ML estimates for known or invented materials

Within ML-r2SCAN+rVV10, a-C:H (45 at.% H, 2.213 g/cm3) (remark: a learned potential made the glass) is found to have a tensile modulus of 265 GPa.
Within ML-r2SCAN and r2SCAN+rVV10, Bi$_{2}$Sn$_{3}$Hf$_{2}$O$_{11}$ in P2$_{1}$ is found to have a high-frequency dielectric constant of 5.49.
Within ML-HSE06 on a learned potential's paths, Vac$_\text{Ca}$ migration in CaP$_{4}$O$_{9}$ in P4/n (ion charge: 2, path: the easiest) is found to have a diffusion barrier of 2.94 eV.
MnSrPF in P4/nmm was studied in ML-r2SCAN+rVV10, where its ΔE$_{f}$ equals -2.27 eV per atom.